Estimates for ideal, clean interfaces

When P63/mmc Ti2AlN(0001) on P21/m HfSe3(001) is calculated with estimated r2SCAN+rVV10 (remark: this method failed a lab check: work of separation), the work of separation is 3.12 J/m².
We ran estimated r2SCAN+rVV10 on a ThSe(100)/SrCl₂(110) junction (remark: this method failed a lab check: work of separation) and found that its work of separation is 0.52 J/m².
When an In(110)/ScS(100) junction is calculated with estimated r2SCAN+rVV10, the work of separation is 0.83 J/m².
When a WB₂(0001)/ScSi(111) junction is calculated with estimated r2SCAN+rVV10, the work of separation is 4.02 J/m².
We ran estimated r2SCAN+rVV10 on a FeS₂(100)/BaMoO₄(001) junction and found that its work of separation is 1.22 J/m².
We ran estimated r2SCAN+rVV10 on F-43m TmNiSb(110) on I4/mmm Sm2O2Te(103) and found that its work of separation is 1.4 J/m².
We ran estimated r2SCAN+rVV10 on a hexagonal BN(0001)/CdF₂(110) junction and found that its work of separation is 0.35 J/m².
We ran estimated r2SCAN+rVV10 on a Pb(100)/NaMgAs(001) junction (remark: this method failed a lab check: work of separation) and found that its work of separation is 0.45 J/m².
When a Zn₂PN₃(100)/PtF₄(100) junction is calculated with estimated r2SCAN+rVV10, the work of separation is 1.18 J/m².
When a hexagonal Co(101̄0)/CsCuO(110) junction is calculated with estimated r2SCAN+rVV10 (remark: this method failed a lab check: work of separation), the work of separation is 0.49 J/m².
When P-31c Ti6O(10-10) on P-6m2 ZrTe(10-10) is calculated with estimated r2SCAN+rVV10, the work of separation is 1.95 J/m².
We ran estimated r2SCAN+rVV10 on a Pd(111)/ScTe(101̄1) junction and found that its work of separation is 3.63 J/m².